Within ML-r²SCAN, Sc₃Rh₂Au [P4/mmm] is found to have a Poisson ratio of 0.34.
Within ML-r²SCAN+rVV10, the Al(111)/GaAs(110) interface is found to have a shortest distance across of 2.5 Å.
the Ta₂GaC(0001)/W₅Si₃(100) interface, fit 2 was studied in ML-r²SCAN+rVV10, where its contact potential equals 0.6 eV.
Fe₃V₂Sb(ReO₄)₆ [P1] was studied in ML-r²SCAN+U shifted to the HSE06 gap, where its efficiency of an ideal solar cell 0.5 μm thick by direct absorption equals 28 %.
Gd₆B₃Cl₅ [C2/m] was studied in ML-r²SCAN, where its sunlight absorbed by an opaque piece equals 68 %.
Within ML-r²SCAN+rVV10 shifted to the HSE06 gap, Hg2SbCl [Pmma] is found to have an estimated onset above band gap of 0.44 eV.
Within ML-r²SCAN+rVV10, Na₄HgAs₂ [R3̄m] (at T = 300 K) is found to have a median free path (heat carriers) of 22 nm.
Pr₂MnV₃ [P6₃/mmc] was studied in ML-r²SCAN, where its daylight through a 10 nm film equals 18 %.
Within ML-r²SCAN, Na₉Ge₂AsO₁₂ [P4̄3n] is found to have an estimated band gap with spin-orbit coupling of 2.9 eV.
Within ML-r²SCAN, NaBa₃Pu₂O₉ [Cm] is found to have a distance to the next conduction band of its spin of 0.0 eV.
Ba5BiP2O3 [P-1] was studied in ML-HSE, where its estimated least direct gap equals 0.9 eV.
Within ML-r²SCAN, Sr6Ca9Mn4Si2 [C2/m] is found to have a magnetisation of 0.02 T.
Within ML-r²SCAN, ErAgGe [F4̄3m] (at T = 300 K) is found to have a median free path (heat carriers) of 78 nm.
Within ML-r²SCAN, Fe₃Co₁₀Zn₉ [P6₃/mmc] is found to have a mean interband ε2 from 800 to 2500 nm of 41.
Ca₆V₃Cu₂Ge₃ [P3̄m1] was studied in ML-r²SCAN, where its interband ε2 (0.5 eV) equals 26.
AgMg₄Al₅ [C2/m] was studied in ML-r²SCAN, where its absorption of a small sphere in water (400 to 700 nm) equals 6.1 μm²/μm³.